formula; symmetry; case; theory; remark; result
amorphous Ta39Y26Bi22Ni13 oxide; -; -; ML-r2SCAN+rVV10; a learned potential made the glass; density 7.48 g/cm³
TaV2C3 (0001) surface; P-3m1; -; ML-r2SCAN; -; work function 3.72 eV
TlPrO3 (001) surface; Pnma; from the bulk band edges; ML-HSE06; 4f levels left out; ionization energy 6.16 eV
ordered Mg0.5Zn1.5Pd (100) surface; Fd-3m; -; an ML model of the study of adsorption in HSE06+D4 (starting from r2SCAN's structures); -; adsorption energy of CH3 by HSE06+D4 0.60 eV
amorphous 56.4SiO2–13.5Al2O3–20.9TiO2–9.2Y2O3 (mol%); -; -; ML-r2SCAN+rVV10; a learned potential made the glass; formation energy -3.21 eV/atom
Hf2TiS6; C2/m; Nb dopant on a Hf site (NbHf), in the growth regime where the defect forms most readily; ML-r2SCAN+rVV10 with HSE06 band edges; further charges may be stable; formation energy with Fermi level in mid gap 0.29 eV
In9Ga4BiP12; R3; O on P's site; ML-HSE06; further charges may be stable; transition level above valence band (0/-1) 1.03 eV
a-Si42Te58; -; -; ML-r2SCAN+rVV10; a learned potential made the glass; density 4.20 g/cm³
anti-anatase-structured Mo2N(101)–Zn(0001) interface; -; -; ML-r2SCAN+rVV10; this method failed a lab check; work of separation 2.22 J/m²
SrTiF5; C2/c; -; ML-r2SCAN+U; -; hole mass 28.9 m_e
Li3GaH; Im-3m; -; ML-PBEsol; -; bulk modulus 33.6 GPa
Hg3BeS4; R-3; -; ML-r2SCAN+rVV10; -; predicted band gap 0.73 eV
amorphous 30.7Y2O3–51ZrO2–18.3HfO2 (mol%); -; -; ML-r2SCAN; a learned potential made the glass; static dielectric constant 21.0
C16H8In2O10; I4122; -; ML-HSE06; -; predicted band gap 4.41 eV
Dy4Zn3Al3As9; P-3m1; -; ML-r2SCAN; 4f levels left out; predicted band gap 0.09 eV
La2AuGe3 (010) surface; Imm2; -; ML-r2SCAN; -; surface energy 0.90 J/m²